Estimated by a model fitted to DFT

We ran estimated hybrid DFT (HSE06) on the Mg–Ti complex (Mg_Si–Ti_Si) in sinoite (Si2N2O) (remark: shallow levels aren't counted) and found that its (+1/0) defect level below the bottom of the conduction band is 6.25 eV.

When the As–O complex (As_Al–O_i) in α-Al2O3 (R-3c, no. 167) is calculated with ML-hybrid DFT (HSE06) (remark: shallow levels aren't counted), the (+3/+2) defect level below the bottom of the conduction band is 7.67 eV.

When the As–Cl complex (As_N–Cl_N) in hexagonal GaN is calculated with ML-estimated hybrid DFT (HSE06) (remark: shallow levels aren't counted), the (+2/0) defect level below the bottom of the conduction band is 0.21 eV.

When the Nb–Y complex (Nb_Hf–Y_Hf) in ferroelectric orthorhombic HfO2 is calculated with ML-estimated hybrid DFT (HSE06) (remark: shallow levels aren't counted), the (-3/-4) defect level below the bottom of the conduction band is 0.2 eV.